Learned estimates of DFT results for possibly hypothetical materials.

With ML-HSE06, we obtain for O9 Ti1 Tl2 W3 (space group No. 176) a theoretical density of 8.30 g/cc.